# Estimates from a network trained on simulations for known or invented materials (not first-principles results)

ML-r2SCAN shifted to the HSE06 gap gives K2NaAl3GaF15 (space group P42/mnm) a refractive index at long wavelengths of 1.370.